Machine-learning estimates, not calculations

{"compound": "bulk 2H-MoS2", "system": "Se_S substitution paired with Y at a Mo site", "method": "ML-HSE06", "energy released by the reaction Se_S(0) + Y_Mo(-2) → Se_S–Y_Mo(-2) [eV]": -0.03}
{"compound": "zinc-blende InP", "space_group": "F-43m", "system": "N replacing a P atom beside an As atom occupying an In site", "method": "ML-predicted HSE06", "binding energy (positive if they attract) (As_In(+1) + N_P(0) → As_In–N_P(+1)) [eV]": 0.28}
{"compound": "β-Ga2O3", "space_group": "C2/m", "system": "Si at a site normally held by Ga and the Ca_Ga substitutional defect side by side", "method": "surrogate HSE06", "binding energy evaluated at the host's own trapped hole's level [eV]": 0.12}
{"compound": "silicon", "system": "F on Si's site next to interstitial Mn", "method": "ML-predicted HSE06", "binding energy associated with F_Si(-1) + Mn_i(+1) → F_Si–Mn_i(0) [eV]": 2.44}
{"compound": "Hf0.5Zr0.5O2 in hafnia's polar orthorhombic form, with Hf and Zr in alternate (001) planes", "system": "extra, interstitial O atom beside a Mg_Hf substitution", "method": "ML-predicted HSE06", "binding energy for Mg_Hf(-2) + O_i(-2) → Mg_Hf–O_i(-4) [eV]": -0.12}
{"compound": "4H-carborundum", "system": "vanadium incorporated on the silicon sublattice neighboring vanadium incorporated on the silicon sublattice", "method": "ML-predicted HSE06", "binding energy (positive if they attract) (between neutral defects) [eV]": 0.48}
{"compound": "2H-AlN", "system": "B replacing an Al atom next to interstitial Al", "method": "estimated HSE06", "binding energy for all-neutral constituents [eV]": 2.57}
{"compound": "rhombohedral LaAlO3", "space_group": "R-3c", "system": "substitutional As on the La sublattice next to N replacing an O atom", "method": "ML-HSE06", "binding energy (positive if they attract) (As_La(+2) + N_O(-1) → As_La–N_O(+1)) [eV]": 1.45}